Learned estimates of DFT results for possibly hypothetical materials (not calculations)

amorphous W33Bi25La22Mg20 oxide by ML-r²SCAN+rVV10 (remark: a learned potential made the glass) => formation energy -2.5 eV/atom
YScS3 in R3c, (0001) surface by ML-r²SCAN => surface energy 0.6 J/m²
wurtz-kesterite FeAg2SiS4 by ML-r²SCAN and HSE06 => electronic permittivity 5.7
Ba4Al6O13 in Iba2 by ML-HSE06 with spin-orbit coupling where it matters, over all directions => mean electron effective mass 0.5 electron masses
thorium in #213, dilute Pt dopant by ML-r²SCAN => heat of solution from its element -1.5 eV
In9Ti4As8N2 in #8 by ML-r²SCAN => shear modulus 28 GPa
amorphous Zr0.58Hf0.23Ba0.19O0.69N0.747 by ML-r²SCAN with HSE06's shift (remark: a learned potential made the glass; this method failed a lab check) => predicted Tauc gap 3.0 eV
Ca2SiO2S2 in #11, at T = 300 K by ML-r²SCAN => isotopically pure lattice thermal conductivity 2.3 W/(m K)
ordered Ba0.5Sr0.5Zn2 in #71 by ML-r²SCAN => formation energy -0.2 eV per atom
Re2TlRbO8 in #164 by ML-r²SCAN+rVV10 => predicted band gap 4.2 eV
amorphous Si5B40N35H20 (at.%, mass density 1.893 g cm⁻³) by ML-r²SCAN (remark: a learned potential made the glass) => static dielectric constant 5.4
Tl2SbO6 in #143 by ML-PBEsol+U => static dielectric constant 19
amorphous (TiO2)0.87(CaO)0.13 by ML-r²SCAN+rVV10 (remark: a learned potential made the glass) => density 3.8 g/cm³
RhNiCa2O6 in #14 by ML-r²SCAN+U => mean electron effective mass 4 electron masses
KCdSb in P4/nmm, Cd vacancy by ML-r²SCAN+rVV10 with HSE06 band edges (remark: further charges may be stable) => transition level above valence band (0/-1) 0.0 eV
Nb4FeS8 in #12 by ML-r²SCAN+rVV10 => plasma frequency 1.7 eV